In place of calculations or measurements, all entries below give a machine-learned model's estimate of what the named method would yield. Some random noise has been added.

The ML-estimated r2SCAN functional places the work of separation (relaxed, with the impurity staying on whichever surface gives the lower energy) for vanadium carbide (110) covered first with Zr impurities at 1.3e15 cm⁻² and then with barium(110) (remark: not checked against measurements) at 1.19 J m-2.
Estimated dopant segregation energy (positive if the dopant prefers the semiconductor interior to every interface site) for the Mo_i defect at the interface between Hf₂Ga₃ and germanium(111) (remark: an idealized interface) (ML-estimated r2SCAN): -2.81 eV.
Turning to the fluorine–platinum complex (F_N–Pt_i) in hexagonal BN, the ML-estimated HSE06 binding energy (positive if they attract) (between neutral defects) amounts to about 5.2 eV.
This section concerns the rhodium silicide/silicon(110) heterointerface hosting one Zn atom in place of a host Si atom (remark: an idealized interface), whose dopant segregation energy (positive if the dopant prefers the semiconductor interior to every interface site) in ML-estimated r2SCAN is about -2.09 eV.
In the case of the interface between yttrium(0001) and ε-TaN-type tantalum nitride (10-11) containing N at a coverage of 1.42 ML (remark: not checked against measurements), the work of separation (relaxed, with the impurity staying on whichever surface gives the lower energy) from ML-estimated r2SCAN is 1.37 J m-2.
We consider a vanadium-for-Ge substitution adjacent to an Y-for-Ge substitution in rutile germania (P42/mnm, No. 136), for which the ML-estimated HSE06 binding energy (positive if they attract) (between neutral defects) is 4.0 eV.
The entry for the Pt interstitial where erbium monosilicide meets germanium(110) (remark: an idealized interface) records the ML-estimated r2SCAN segregation energy per atom (most stable interface position minus a position inside the semiconductor) as -2.37 eV.
The predicted impurity-modified work of separation for the lanthanum(111)/vanadium monoboride (101) boundary decorated with 7.9e14 Cr atoms per square centimetre (remark: not checked against measurements), using ML-estimated r2SCAN, is 3.07 J m-2.
The ML-estimated r2SCAN data give the relaxed film-substrate work of separation for tin(100) in contact with Mo-terminated dimolybdenum boride (001) across an interface containing 2.2e14 atoms/cm² of C (remark: not checked against measurements) as 2.29 J m-2.
What does ML-estimated r2SCAN give for the separation energy per unit area (after relaxation, impurity kept on the side that minimizes the energy) of the antimony(0001)/tantalum pentoxide (100) junction incorporating 1.00 ML of Cl (remark: not checked against measurements)? 0.11 J m-2.
We consider Br on Ge's site next to interstitial Cr in zinc-blende SiGe (F-43m, an ordered alloy), for which the ML-estimated HSE06 binding energy (positive if they attract) (between neutral defects) is about 2.0 eV.
In the ML-estimated r2SCAN description of CuAu(101) in contact with Ru-terminated ruthenium monosilicide (111) across an interface containing an amount of C equivalent to 1/4 ML (remark: not checked against measurements), the relaxed separation work is 1.7 J m-2.
The ML-estimated HSE06 prediction for the Eb for neutral defects (> 0 is attractive) of the aluminum-sulfur pair (Al_Sn–S_i) in tetragonal tin monoxide is about 1.2 eV.
